# A fitted model's guesses

| Crystal | Space group | System | Method | Result |
|---|---|---|---|---|
| Gd2VTe3 | Cccm | (010) surface | ML-r2SCAN+rVV10 | work function 3.90 eV |
| Y5Zn2Bi | I4/mcm | - | ML-r²SCAN | bulk modulus 57 GPa |